# Approximate values from a learned model for materials that may not exist

Calculations on amorphous Si64Zn23Al13 oxide with ML-r2SCAN+rVV10 (remark: a learned potential made the glass) yield a per-atom formation energy of -2.7 eV/atom.
With ML-r2SCAN+U, we obtain for Ta₄Mn₃Co₂Pt₂O₂₀ (P4₂nm, no. 102) (at T = 300 K) a monoisotopic lattice thermal conductivity of 7 W/m·K.
With ML-DFT-r2SCAN, we obtain for MnNi₃Ir₆ (I4/mmm, no. 139) a K_0 of 281 GPa.
Calculations on Cr₄Ge₂BS₃ (P4/mbm, no. 127) with ML-DFT-r2SCAN yield a K_0 of 80 GPa.
Calculations on bilayer Y2TeI2 with ML-r2SCAN+rVV10 (remark: this method failed a lab check) yield an interlayer separation energy of 0.22 J/m2.
With ML-r2SCAN+rVV10, we obtain for a-In₀.₆₂Al₀.₂₆Zr₀.₁₂O₁.₅₆ (remark: a learned potential made the glass) a mass density (ρ) of 5.9 g/cc.
Calculations on Gd₂OSeF₂ (Pc, no. 7) with ML-r2SCANh (remark: without LO-TO splitting) yield an ω_max(Γ) of 519 cm⁻¹.
With ML-r2SCAN+D4, we obtain for Ge₄HN₅ (P2₁/c, no. 14) (remark: without LO-TO splitting) an ω_max(Γ) of 2358 cm⁻¹.
With ML-DFT-r2SCAN, we obtain for amorphous Si92Sc8 oxide (remark: a learned potential made the glass) a static dielectric constant of 4.3.
With ML-DFT-r2SCAN, we obtain for the (112) face of FeNi₆Al (P4/mmm, no. 123) an adsorption energy of NH₃ calculated with the r²SCAN functional of -0.9 eV.
With ML-DFT-r2SCAN, we obtain for Al₆Ga₂As₂S₅ (R3̄m, no. 166) an ion-clamped dielectric constant (r²SCAN) of 6.3.
With ML-r2SCAN on a learned potential's paths, we obtain for silver vacancy diffusion in silver orthovanadate (P4̄3n, no. 218) (ion charge: 1, path: the easiest) a diffusion barrier of 0.1 eV.